Surrogate-model predictions

When a tantalum–lithium defect pair (TaHf–LiHf) in ferroelectric orthorhombic hafnium dioxide is calculated with ML-estimated HSE06 hybrid DFT, the binding energy (positive if they attract) (between neutral defects) is 4 eV.